## K2O(111) covered by MoP(10-11)
ML-r²SCAN+rVV10 with HSE06 band edges results
remark: this method failed a lab check
n-type SBH: 2.20 eV

## monoclinic VMgBi2O6 [P21/c]
ML-r²SCAN+U results
ΔEf: -2.03 eV per atom

## a-Si0.77Ge0.15Zr0.08O1.15N0.567
ML-r²SCAN+rVV10 results
remark: a learned potential made the glass
material density: 3.04 g/cm³

## orthorhombic Mg3LaAs3 [Pnma]
ML-DFT-r2SCAN results
average LTC at 300 K excluding isotope scattering, from r2SCAN Boltzmann transport calculations: 2.53 W m-1 K-1

## trigonal Ga2SrGe2 [P-3m1], Ga and Ge on each other's sites, charge: 0
ML-DFT-r2SCAN results
close anti-site pair energy: 0.78 eV

## rhombohedral cadmium zirconate [R3c]
ML-r²SCAN+U and HSE06 results
total (electronic + ionic) dielectric constant: 25.5

## monoclinic In2Ni2Mn [C2/c]
ML-DFT-r2SCAN results
ΔEf: -0.13 eV per atom

## tetragonal Y5Se4 [I4/m], Y diffusing interstitially, path: the easiest
ML-r²SCAN+rVV10 on a learned potential's paths results
E_mig: 0.83 eV

## face-centered cubic gold, dilute Ni solute
ML-DFT-r2SCAN results
impurity solution energy relative to its pure element: 0.54 eV

## ZrGe2/β-Ga2O3(010)
ML-r²SCAN with HSE06 band edges results
remark: this method failed a lab check
n-type SBH: 0.15 eV

## monoclinic WSm2O6 (221) surface [C2/c]
ML-DFT-r2SCAN results
remark: 4f levels left out
VBM depth below vacuum: 6.48 eV

## rhombohedral Al8SiB2 (01-15) surface [R-3m]
ML-DFT-r2SCAN results
surface formation energy: 1.05 J/m^2

## NiGe(111)/Au(111) interface
ML-r²SCAN+rVV10 results
remark: this method failed a lab check
interface separation energy: 2.13 J/m^2

## trigonal PtMnFeO6 [P312], Pt and Mn on each other's sites, charge: 0
ML-r²SCAN+U results
close anti-site pair energy: 0.05 eV

## orthorhombic Zn2Y2O5 [Pnma]
ML-DFT-r2SCAN results
effective mass (holes): 1.25 m_e

## hexagonal MoWSe4 [P-6m2], Mo monovacancy (VMo)
ML-r²SCAN+rVV10 with HSE06 band edges results
remark: further charges may be stable
trap level Et − Ev (0/+): 0.09 eV